Surrogate-model predictions for possibly hypothetical materials (not first-principles results).

Calculations on R-3m PtCoO2(01-12) on Fd-3m Si(111), fit 3 with ML-r2SCAN+rVV10 (remark: this method failed a lab check) yield an ideal work of separation of 2.68 J m-2.
With ML-r2SCAN+rVV10, we obtain for TbZn(100) [Pm-3m] on top of Zn2SiO4(21-31) [R-3] (remark: this method failed a lab check) an ideal work of separation of 2.91 J m-2.